ML estimates for possibly hypothetical materials (not calculations):

According to ML-r²SCAN+U and HSE06, monoclinic Co₃CaBa₂Sb₃Te₅O₁₀ in P2₁/c, monoclinic has an ion-clamped dielectric constant of 6.3.

According to ML-DFT (r2SCAN), monoclinic PdK₂F₄ in P2₁/c, monoclinic has an ion-clamped dielectric constant of 2.3.

At the ML-hybrid DFT (HSE06) level, PtGe2F6 in C2/c shows an ion-clamped dielectric constant of 2.7.

At the ML-DFT (r2SCAN) level, monoclinic Ho₂Cs₂TeSe₂F₈ in P2/m, monoclinic shows an ion-clamped dielectric constant of 3.2.

According to ML-DFT (r2SCAN), CaVSF in P-1 has an ion-clamped dielectric constant of 6.9.

According to ML-r²SCAN and r²SCAN+rVV10, monoclinic Ca₅TeSe₆ in C2/m, monoclinic has an ion-clamped dielectric constant of 6.3.

At the ML-DFT (r2SCAN) level, rhombohedral SnNa₂Br₆ in R3̄, rhombohedral shows a high-frequency dielectric constant ε∞ (r2SCAN) of 3.3.

At the ML-r²SCAN0 level, Sr2BaSi2O7 in P-421m shows an ion-clamped dielectric constant of 2.6.

According to ML-hybrid DFT (HSE06), triclinic Cu₃Ge₂Nb₂O₁₂ in P1̄, triclinic has an ion-clamped dielectric constant of 4.4.

At the ML-hybrid DFT (HSE06) level, monoclinic HoAl₃Co₄O₁₂ in P2₁/c, monoclinic shows an ion-clamped dielectric constant of 4.9.

At the ML-r²SCAN and r²SCAN+rVV10 level, rhombohedral CaBa₄Te₅ in R3̄m, rhombohedral shows an ion-clamped dielectric constant of 5.5.

According to ML-r²SCAN and r²SCAN+rVV10, monoclinic AgKCsP in P2₁/m, monoclinic has an ion-clamped dielectric constant of 6.2.

According to ML-DFT (r2SCAN), monoclinic TaLaO₄ in P2₁, monoclinic has an ion-clamped dielectric constant of 4.8.

According to ML-DFT (r2SCAN), monoclinic GaBN₂ in P2, monoclinic has a high-frequency dielectric constant ε∞ (r2SCAN) of 4.9.

According to ML-hybrid DFT (HSE06), monoclinic Ba₂Ge₃TeN₂O₈ in C2/c, monoclinic has an ion-clamped dielectric constant of 3.4.

At the ML-DFT (r2SCAN) level, rhombohedral Ta₃ScO₉ in R3̄m, rhombohedral shows an ion-clamped dielectric constant of 3.9.